Calculated results with some random noise added

alpha-quartz SiO2 in P3221, tin replacing a silicon atom beside substitutional fluorine on the oxygen sublattice by approximate HSE06 -> transition level above valence band (+1/0) 3.76 eV
HfZrO4 in Pc, nearest-neighbour pair of the W_Hf substitutional defect and the N_O substitutional defect, an ordered alloy by approximate HSE06 (remark: N_O–W_Hf(+5) may not be converged; a level of N_O–W_Hf may be missing) -> E(+5/+3) − E_VBM 1.35 eV